Surrogate-model predictions

1. bixbyite In2O3, O vacancy as a nearest neighbour of the Ni interstitial: ML-predicted HSE06 binding energy associated with v_O(+1) + Ni_i(0) → v_O–Ni_i(+1) 0.65 eV